Compound & Symmetry & Method & Bulk modulus under hydrostatic loading [GPa] \\
\hline
rhombohedral Bi4GaAlMg6Ca4 & R-3m, No. 166 & ML-r2SCAN & 39 \\